Surrogate-model predictions (not calculations).

[ML-r²SCAN] BiMg2O2(AsO4) [Pnma], (212) facet: surface energy = 0.91 J/m2
[ML-r²SCAN] amorphous Zr88W5B7 (at.%) (remark: a learned potential made the glass): density = 6.90 g/cm³
[ML-r²SCAN+U on a learned potential's paths] Ca2MnSbO6 [P21/m], vacancy-mediated Ca self-diffusion, ion charge: 2, path: the easiest: migration barrier = 2.57 eV
[ML-r²SCAN] SrVTeO6 [P-31c] (remark: without LO-TO splitting): highest zone-center phonon = 719 cm-1
[ML-r²SCAN+rVV10] Ba2InTiSe5(100) surface [Cmc21]: ionization potential = 4.19 eV
[ML-r²SCAN+rVV10] Cu5IrSb4 [I4/m]: formation energy = 0.06 eV/atom
[ML-r²SCAN] La12ScIn3 [P4/mmm]: formation energy = -0.25 eV/atom
[ML-r²SCAN+rVV10] amorphous N41C26H33 at 1.916 g/cm³ (remark: a learned potential made the glass): formation energy = -0.34 eV/atom
[ML-r²SCAN0] HoNpGeF10 [P3]: formation energy = -3.76 eV/atom
[ML-r²SCAN] Si5S6 [P-31c], neutral V_S, S-rich: formation energy = 2.54 eV
[ML-r²SCAN+rVV10] SrCu2SiSe4 [P21212]: formation energy = -0.84 eV/atom
[ML-r²SCAN+rVV10] amorphous W24Sb30Te27Se19 (at.%) (remark: a learned potential made the glass): Young's modulus = 36.9 GPa
[ML-r²SCAN+rVV10] Sc4AlTe9Mo12Au3 [I-4m2], (100) surface: surface energy = 0.68 J/m2
[ML-r²SCAN+rVV10] amorphous Ge0.48Al0.39Hf0.13O0.722N0.722 (remark: a learned potential made the glass): Young's modulus = 147 GPa
[ML-r²SCAN+rVV10] Pnma NiSi(001) on Pm-3m SrMnO3(100) (remark: this method failed a lab check): work of separation = 3.72 J/m²
[ML-HSE06+SOC] InxGa1−xAs (x = 0.375)/In0.75Al0.25As0.375P0.625 heterojunction grown on InP(001) (remark: this method failed a lab check): hole barrier from the first layer into the second = 0.41 eV
[ML-r²SCAN+rVV10] YMgInSe3 [Cmcm]: hole mass = 0.77 m_e
[an ML model of a dielectric-dependent hybrid+SOC] Ba0.5Sr0.5Hf0.5Sn0.5O3/LaAlxLu1−xO3 (x = 0.5) heterojunction grown on AgNbO3(001) (remark: this method failed a lab check): hole barrier from the first layer into the second = -0.83 eV
[ML-r²SCAN+rVV10] I4/mmm Ba2HfS4(001) on P21/c TaON(11-1) (remark: this method failed a lab check): work of separation = 0.79 J/m²
[ML-r²SCAN] Pt8Zn2As [P4/mmm]: bulk modulus = 225 GPa
[ML-HSE06] FrAsTeO6(0001) surface [P312], from the bulk band edges: ionization potential = 5.78 eV
[ML-r²SCAN+rVV10] amorphous (Ta2O5)0.324(BaO)0.592(P2O5)0.085 (remark: a learned potential made the glass): density = 6.20 g/cm³
[ML-r²SCAN] Nd2CuRuO5 [Cmc21] (remark: without LO-TO splitting): highest zone-center phonon = 628 cm-1
[ML-HSE06] amorphous Re98Sr2 oxynitride with 20% N (remark: a learned potential made the glass): predicted gap with tail states = 3.02 eV
[ML-r²SCAN+rVV10] Ag3SiTe3 [P-1]: shear modulus = 11.7 GPa
[ML-r²SCAN] RbAg2Ho(AsO4)2 [P-3m1] (remark: without LO-TO splitting): highest zone-center phonon = 922 cm-1
[ML-HSE06+SOC] InxAl1−xP (x = 0.125)/AlxGa1−xP (x = 0.75) heterojunction grown on InAs(001) (remark: this method failed a lab check): hole barrier from the first layer into the second = -0.11 eV
[ML-r²SCAN+rVV10 with HSE06 band edges] Ba2CaAl2P4 [C2/m], H_i, in the growth that favours it most (remark: further charges may be stable): formation energy with Fermi level in mid gap = 0.84 eV
[ML-r²SCAN] amorphous SiO2/HfO2 with a mixed-oxide dipole layer (75% Zr, 25% Yb) (remark: a learned potential made the glass; this method failed a lab check; the HfO2 is largely crystalline): threshold shift = -0.101 V
[ML-r²SCAN+rVV10] bilayer V2O5 (remark: this method failed a lab check): work of separation = 0.435 J/m²
[ML-r²SCAN+rVV10 with HSE06 band edges] Ru(0001) on a V2O5(001) substrate: electron barrier = 0.48 eV
[ML-r²SCAN+rVV10] 3C-Ag(100) deposited on cubic Nb3Ge(111), coincidence cell 2 (remark: this method failed a lab check): work of separation = 2.64 J/m²